Estimated by a model fitted to DFT

orthorhombic IrSi (010)/cubic Ag (110) interface | surrogate r2SCAN+rVV10 | work of separation 2.37 J/m²
hexagonal ThNi<sub>2</sub> (10-10)/rhombohedral HgIn (01-12) interface | surrogate r2SCAN+rVV10 | work of separation 2.65 J/m²
F-43m GaP(110) on Pnma CaTiO3(001) | surrogate r2SCAN+rVV10 | work of separation 1.2 J/m²
tetragonal MoO<sub>2</sub> (100)/hexagonal SrIn<sub>2</sub>P<sub>2</sub> (0001) interface | surrogate r2SCAN+rVV10 (remark: this method failed a lab check: work of separation) | work of separation 1.42 J/m²
hexagonal Tc (10-11)/tetragonal HfH<sub>2</sub> (101) interface | surrogate r2SCAN+rVV10 | work of separation 3.91 J/m²
Ca-terminated orthorhombic perovskite-structured CaSnO<sub>3</sub> (010) covered by Na (110) | surrogate r2SCAN+rVV10 (remark: this method failed a lab check: a work of adhesion's change between two substrates) | work of separation 0.68 J/m²
hexagonal MoN (11-20)/rhombohedral Zr<sub>3</sub>O (0001) interface | surrogate r2SCAN+rVV10 | work of separation 4.66 J/m²
orthorhombic Sr<sub>2</sub>Nb<sub>2</sub>O<sub>7</sub> (010)/tetragonal AgAlS<sub>2</sub> (101) interface | surrogate r2SCAN+rVV10 | work of separation 0.63 J/m²
Pm-3m TiIr3(110) on Cmc21 Si2N2O(100) | surrogate r2SCAN+rVV10 (remark: this method failed a lab check: work of separation) | work of separation 3.32 J/m²
Ga(010) on LiGaO2(100) (β-NaFeO2 structure) | surrogate r2SCAN+rVV10 (remark: this method failed a lab check: a work of adhesion's change between two substrates) | work of separation 1.66 J/m²
cubic ZrRu (110)/tetragonal Ba<sub>2</sub>ZrO<sub>4</sub> (001) interface | surrogate r2SCAN+rVV10 (remark: this method failed a lab check: work of separation) | work of separation 1.22 J/m²
orthorhombic perovskite-structured CaTiO<sub>3</sub> (001) covered by Ru (0001) | surrogate r2SCAN+rVV10 (remark: this method failed a lab check: a work of adhesion's change between two substrates) | work of separation 1.31 J/m²